Surrogate-model predictions

{"compound": "antiferrodistortive O₃SrTi", "system": "complex of a substitutional tungsten impurity at the titanium site and a substitutional indium impurity at the strontium site", "method": "surrogate DFT-HSE06", "binding energy (positive if they attract) (In_Sr(0) + W_Ti(0) → In_Sr–W_Ti(0)) [eV]": 0.02}